Within ML-DFT (r2SCAN), the Ca–Zn antisite pair in Zn₃CaO₄ (space group Pmn2₁) (charge: 0) is found to have a ΔE for site exchange of a nearby atom pair of 0.23 eV.
The Sr–Ru antisite pair in Ru₂Sr₂O₇ (space group Fd3̄m) (charge: 0) was studied in ML-DFT (r2SCAN), where its ΔE for site exchange of a nearby atom pair equals 2.91 eV.
The In–V antisite pair in In₂Pt₉V (space group P4/mmm) (charge: 0) was studied in ML-DFT (r2SCAN), where its ΔE for site exchange of a nearby atom pair equals 0.05 eV.
Within ML-DFT (r2SCAN), the Bi–P antisite pair in BiPO₄ (space group P2₁3) (charge: 0) is found to have a ΔE for site exchange of a nearby atom pair of 3.73 eV.
The Al–Zr antisite pair in AlMnZr₂ (space group P4/mmm) (charge: 0) was studied in ML-DFT (r2SCAN), where its ΔE for site exchange of a nearby atom pair equals 0.93 eV.
The Cu–Ga antisite pair in Pt₂GaCu (space group P6₃/mmc) (charge: 0) was studied in ML-DFT (r2SCAN), where its ΔE for site exchange of a nearby atom pair equals 0.49 eV.
The Ac–Y antisite pair in YAcO₃ (space group Ibca) (charge: 0) was studied in ML-DFT (r2SCAN), where its ΔE for site exchange of a nearby atom pair equals 0.12 eV.
The Mg–Zn antisite pair in Ga₄Zn₃MgCa₂As₈ (space group I4̄m2) (charge: 0) was studied in ML-r²SCAN+rVV10, where its ΔE for site exchange of a nearby atom pair equals -0.03 eV.
Within ML-DFT (r2SCAN), the Bi–Pb antisite pair in BiPbO₃ (space group P2₁/c) (charge: 0) is found to have a ΔE for site exchange of a nearby atom pair of 0.03 eV.
Within ML-DFT (r2SCAN), As and Al on each other's sites in Al2AsP (space group I-42d) (charge: 0) is found to have a ΔE for site exchange of a nearby atom pair of 3.24 eV.
Within ML-DFT (r2SCAN), the Al–Ir antisite pair in Al₃IrY (space group I4mm) (charge: 0) is found to have a ΔE for site exchange of a nearby atom pair of 1.16 eV.
Within ML-DFT (r2SCAN), the Si–Sc antisite pair in Sc₆Y₆Si₇ (space group Pm) (charge: 0) is found to have a ΔE for site exchange of a nearby atom pair of 3.36 eV.